Estimates, from a fitted model

compound | ML-estimated band-gap energy [electron-volts]
RbGdZnS3: 3.62
Ga10SnSe9S7: 2.49
K1.9Na0.1Ba3C3O9F2: 6.09
NbAl2SiSe6: 1.49
In4Ge2Cl2O9: 3.82
PbMo0.52W0.48O4: 3.60
TeBr4: 2.41
KZn4B3O2.25Se6.75: 2.86